{"compound": "HgPbF5", "space_group": "C2/c, monoclinic", "method": "ML-r2SCAN and HSE06", "highest LO frequency of the IR-active modes [cm^-1]": 515}
{"compound": "Na3AlCu4", "space_group": "P4/mmm, tetragonal", "system": "neutral vacancy on the copper sublattice, Cu-rich limit", "method": "ML-r²SCAN", "E_f (unrelaxed) [eV]": 0.54}
{"compound": "MgMnV3Ni16Pt3", "space_group": "F-43m, cubic", "method": "ML-r²SCAN", "phonon contribution to the Helmholtz free energy (T = 200 K) [meV/atom]": 19.3}
{"compound": "SiVN2 (10-1)", "space_group": "P2/c, monoclinic", "method": "ML-r²SCAN", "E − E_VBM of occupied surface states [eV]": 0.158}
{"compound": "KFeAs", "space_group": "P4/nmm, tetragonal", "method": "ML-r2SCAN and PBEsol+U", "intensity of the strongest IR band [km/mol]": 161}
{"compound": "Zr10Ga24Pt5Au16", "space_group": "R-3m, rhombohedral", "method": "ML-r²SCAN", "reflectance at 650 nm [%]": 57.1}
{"compound": "Mg3ZnSe4", "space_group": "P-43m, cubic", "system": "interstitial hydrogen atom", "method": "ML-r2SCAN+rVV10, against HSE06's band edges", "deepest defect transition level, from the nearer of the VBM and CBM [eV]": 1.40}
{"compound": "ScBiSe3", "space_group": "Cmmm", "method": "ML-r2SCAN+rVV10 shifted to the HSE06 gap", "n_c(589 nm)": 4.09}
{"compound": "Sn2Mo2Ir2PbO13", "space_group": "P2_1, monoclinic", "method": "ML-r²SCAN", "effective electron mass in the c direction [m_e]": 4.8}
{"compound": "SrAu4Sc12", "space_group": "Im-3", "method": "ML-r2SCAN+rVV10", "visible light transmission (VLT) through a 10 nm film [%]": 28.9}
{"compound": "Ca2Zr3O8", "space_group": "C2/m, monoclinic", "method": "ML-HSE", "below-gap reflectance": 0.093}
{"compound": "Fr3HgF6", "space_group": "P2_1/c, monoclinic", "method": "ML-r2SCAN shifted to the HSE06 gap", "n(0)": 1.67}